Estimates from a network trained on simulations.

With an ML model of the study of adsorption in HSE06+D4 (starting from r2SCAN's structures), we obtain for Ti4N5(001) surface (I4/m) a F* adsorption energy ΔE_ads (hybrid DFT, HSE06+D4) of -0.5 eV.

Calculations on nickel oxide(0001) surface (R-3m) with an ML model of the study of adsorption in HSE06+D4 (starting from r2SCAN+rVV10's structures) yield an energy of adsorption of CO from the D4-corrected HSE06 hybrid functional of -1.2 eV.

With ML-r²SCAN, we obtain for the (0001) surface of Dy3Pd3Mg2 (R3m) a ΔE_CO* (r2SCAN) of -1.8 eV.

Calculations on Ti4AlGa2(110) surface (I4/mcm) with ML-RPBE yield a RPBE E_ad(CO) of -2.5 eV.

Calculations on LaRh2Bi2(010) surface (Cmcm) with ML-RPBE yield a RPBE ΔE_ads(*N) of 0.8 eV.

Calculations on La4PtO8(10-1) surface (C2/m) with ML-r²SCAN yield a H adsorption energy (r2SCAN) of -0.4 eV.

With ML-r²SCAN, we obtain for VCoRhGe(100) surface (I-4m2) a F adsorption energy (r2SCAN) of -1.7 eV.

Calculations on the (111) surface of YGa2 (Cmcm) with an ML model of the study of adsorption in HSE06+D4 (starting from r2SCAN's structures) yield a S* adsorption energy ΔE_ads (hybrid DFT, HSE06+D4) of -2.3 eV.